Estimates from a network trained on simulations for real and hypothetical materials (not simulated directly)

[ML-r2SCAN] intermetallic CrPd₄Au (C2/m, #12): maximum local spin magnetic moment μ_spin within a sphere = 3.4 μB